Predictions of a model fitted to DFT for materials that may not exist:

When an In0.625Al0.25Ga0.125As/AlAsSb (Sb fraction 0.375) heterostructure on InP(110) is calculated with ML-HSE06 + spin-orbit coupling (remark: this method failed a lab check), the electron barrier from the first layer into the second is 0.6 eV.

When an InGaAs (In fraction 0.3125)/HgCdS (Hg fraction 0.125) heterostructure on InP(001) is calculated with ML-HSE06 + spin-orbit coupling (remark: this method failed a lab check), the electron barrier from the first layer into the second is -0.1 eV.

We ran ML-HSE06 + spin-orbit coupling on an AlGaN (Al fraction 0.8125)/MgZnO (Mg fraction 0.375) heterostructure on Cd0.0625Zn0.9375O(0001) (remark: this method failed a lab check) and found that its electron barrier from the first layer into the second is -0.8 eV.

We ran ML-HSE06 + spin-orbit coupling on an AlGaSb (Al fraction 0.125)/AlAsSb (Sb fraction 0.875) heterostructure on AlP0.375Sb0.625(001) (remark: this method failed a lab check) and found that its electron barrier from the first layer into the second is 0.0 eV.

We ran ML-HSE06 + spin-orbit coupling on an In0.3125Ga0.6875As0.1875P0.8125/In0.125Al0.875As0.375P0.625 heterostructure on GaAs(001) (remark: this method failed a lab check) and found that its electron barrier from the first layer into the second is -0.2 eV.

We ran ML-HSE06 + spin-orbit coupling on CdS0.375Se0.5625Te0.0625/InSb on CdTe(001) (remark: this method failed a lab check) and found that its electron barrier from the first layer into the second is 0.2 eV.

We ran ML-HSE06 + spin-orbit coupling on In0.1875Al0.8125As0.875Sb0.125/Zn0.25Mg0.75Se on InP(001) (remark: this method failed a lab check) and found that its electron barrier from the first layer into the second is -0.1 eV.

When an In0.4375Ga0.5625As0.5625P0.4375/GaP heterostructure on GaAs(001) is calculated with ML-HSE06 + spin-orbit coupling (remark: this method failed a lab check), the electron barrier from the first layer into the second is 0.1 eV.

When an In0.4375Al0.125Ga0.4375As/ZnMgSe (Zn fraction 0.9375) heterostructure on GaSb(110) is calculated with ML-HSE06 + spin-orbit coupling (remark: this method failed a lab check), the electron barrier from the first layer into the second is 0.4 eV.

When an Al0.875Ga0.125As0.0625Sb0.9375/Al0.1875Ga0.8125As0.4375Sb0.5625 heterostructure on InP(001) is calculated with ML-HSE06 + spin-orbit coupling (remark: this method failed a lab check), the electron barrier from the first layer into the second is -0.2 eV.

When an In0.0625Al0.9375As0.625P0.375/SiSn (Sn fraction 0.375) heterostructure on Si0.90625Ge0.09375(001) is calculated with ML-HSE06 + spin-orbit coupling (remark: this method failed a lab check), the electron barrier from the first layer into the second is -0.1 eV.

We ran ML-HSE06 + spin-orbit coupling on AlAs0.625P0.375/In0.875Ga0.125P on InP(110) (remark: this method failed a lab check) and found that its electron barrier from the first layer into the second is -0.2 eV.

When an InAsP (P fraction 0.6875)/InP heterostructure on GaAs(001) is calculated with ML-HSE06 + spin-orbit coupling (remark: this method failed a lab check), the electron barrier from the first layer into the second is 0.2 eV.

When a SiSn (Sn fraction 0.0625)/Hg0.25Zn0.1875Mg0.5625Se heterostructure on Si(001) is calculated with ML-HSE06 + spin-orbit coupling (remark: this method failed a lab check), the electron barrier from the first layer into the second is 0.0 eV.

When In0.25Al0.625Ga0.125Sb/In0.625Ga0.375As on InP(001) is calculated with ML-HSE06 + spin-orbit coupling (remark: this method failed a lab check), the electron barrier from the first layer into the second is -0.9 eV.

When Si0.3125Ge0.6875/Ge0.90625Sn0.09375 on Si0.1875Ge0.8125(001) is calculated with ML-HSE06 + spin-orbit coupling (remark: this method failed a lab check), the electron barrier from the first layer into the second is 0.0 eV.

When Si0.125Ge0.875/MgSe on GaAs(110) is calculated with ML-HSE06 + spin-orbit coupling (remark: this method failed a lab check), the electron barrier from the first layer into the second is 0.3 eV.

When an AlGaN (Al fraction 0.625)/Mg0.1875Cd0.125Zn0.6875O heterostructure on AlN(10−10) is calculated with ML-HSE06 + spin-orbit coupling (remark: this method failed a lab check), the electron barrier from the first layer into the second is -1.2 eV.

When In0.0625Al0.9375N/In0.125Al0.875N on GaN(0001) is calculated with ML-HSE06 + spin-orbit coupling (remark: this method failed a lab check), the electron barrier from the first layer into the second is -0.4 eV.

When an AlGaN (Al fraction 0.4375)/InAlN (In fraction 0.0625) heterostructure on ZnO(0001) is calculated with ML-HSE06 + spin-orbit coupling (remark: this method failed a lab check), the electron barrier from the first layer into the second is 0.5 eV.

We ran ML-HSE06 + spin-orbit coupling on Si0.96875Ge0.03125/Ge on Cd0.3125Mg0.6875S(001) (remark: this method failed a lab check) and found that its electron barrier from the first layer into the second is 0.6 eV.

When GaAs0.875Sb0.125/In0.6875Ga0.3125As0.5625Sb0.4375 on GaAs(001) is calculated with ML-HSE06 + spin-orbit coupling (remark: this method failed a lab check), the electron barrier from the first layer into the second is -0.2 eV.

When Zn0.375Cd0.625S0.4375Te0.5625/Zn0.3125Cd0.6875Te on Hg0.25Cd0.75Te(001) is calculated with ML-HSE06 + spin-orbit coupling (remark: this method failed a lab check), the electron barrier from the first layer into the second is 0.4 eV.

When a GaPSb (Sb fraction 0.625)/InGaAs (In fraction 0.375) heterostructure on InP(001) is calculated with ML-HSE06 + spin-orbit coupling (remark: this method failed a lab check), the electron barrier from the first layer into the second is -0.7 eV.